Learned estimates of DFT results for possibly hypothetical materials

* amorphous SiO2/HfO2 with an oxide layer of 50% Ga and 50% Sm, at 3.6×10¹⁴ cations/cm²: ML-r2SCAN (remark: a learned potential made the glass; this method failed a lab check; the HfO2 is largely crystalline) threshold-voltage change (ΔVTH) -0.249 V
* amorphous SiO2/HfO2 with an oxide layer of U: ML-r2SCAN (remark: a learned potential made the glass; this method failed a lab check; the HfO2 is largely crystalline) threshold-voltage change (ΔVTH) -0.257 V
* amorphous SiO2/HfO2 stack with an oxide layer whose cations are 75% strontium and 25% barium: ML-r2SCAN (remark: a learned potential made the glass; this method failed a lab check; the HfO2 is largely crystalline) threshold-voltage change (ΔVTH) -1.231 V
* amorphous SiO2/HfO2 with an oxide layer of 75% Ga and 25% Ti: ML-r2SCAN (remark: a learned potential made the glass; this method failed a lab check; the HfO2 is largely crystalline) threshold-voltage change (ΔVTH) 0.108 V
* amorphous SiO2/HfO2 stack with an oxide layer whose cations are 75% neodymium and 25% dysprosium: ML-r2SCAN (remark: a learned potential made the glass; this method failed a lab check; the HfO2 is largely crystalline) threshold-voltage change (ΔVTH) -0.538 V
* amorphous SiO2/HfO2 stack with an oxide layer whose cations are 75% terbium and 25% beryllium: ML-r2SCAN (remark: a learned potential made the glass; this method failed a lab check; the HfO2 is largely crystalline) threshold-voltage change (ΔVTH) -0.330 V
* amorphous SiO2/HfO2 stack with an oxide layer whose cations are 75% actinium and 25% thulium: ML-r2SCAN (remark: a learned potential made the glass; this method failed a lab check; the HfO2 is largely crystalline) threshold-voltage change (ΔVTH) -0.516 V
* amorphous SiO2/HfO2 stack with an oxide layer whose cations are 50% gadolinium and 50% samarium: ML-r2SCAN (remark: a learned potential made the glass; this method failed a lab check; the HfO2 is largely crystalline) threshold-voltage change (ΔVTH) -0.475 V
* amorphous SiO2/HfO2 stack with an oxide layer whose cations are 75% boron and 25% praseodymium: ML-r2SCAN (remark: a learned potential made the glass; this method failed a lab check; the HfO2 is largely crystalline) threshold-voltage change (ΔVTH) -0.330 V
* amorphous SiO2/HfO2 with an oxide layer of 75% Sr and 25% Pm: ML-r2SCAN (remark: a learned potential made the glass; this method failed a lab check; the HfO2 is largely crystalline) threshold-voltage change (ΔVTH) -1.038 V
* amorphous SiO2/HfO2 stack with an oxide layer whose cations are 75% lithium and 25% radium: ML-r2SCAN (remark: a learned potential made the glass; this method failed a lab check; the HfO2 is largely crystalline) threshold-voltage change (ΔVTH) -1.036 V
* amorphous SiO2/HfO2 stack with a layer of indium oxide: ML-r2SCAN (remark: a learned potential made the glass; this method failed a lab check; the HfO2 is largely crystalline) threshold-voltage change (ΔVTH) -0.168 V